Rough figures, taken from calculations and perturbed at random

Formula, Symmetry, System, Method, Remark, Result
monoclinic HfO2, P21/c, substitutional Ta on the Hf site and C at a site normally held by O on neighbouring sites, approximate HSE06, the host may rearrange around C_O–Ta_Hf(+5); C_O–Ta_Hf(+5) may not be converged, binding energy (positive if they attract) (C_O(+4) + Ta_Hf(+1) → C_O–Ta_Hf(+5)) -0.96 eV
α-Al2O3, R-3c, single H interstitial directly beside Mg occupying one Al site, approximate HSE06, -, binding energy with pair and constituents neutral 6.1 eV